compound  space group  functional  work function [eV]
NaNiSn2AsP (20-25) surface  R-3m  ML-r²SCAN  4.11